## amorphous HfSiO4 covered by LaRh
ML-r2SCAN meta-GGA results
remark: a learned potential made the glass; this method failed a lab check
effective gate work function φ_m,eff: 3.74 eV

## amorphous nickel-tungsten-gallium (87 at.% Ni, 7 at.% W and 6 at.% Ga)
ML-r2SCAN meta-GGA results
remark: a learned potential made the glass
dens.: 10.11 g/cm^3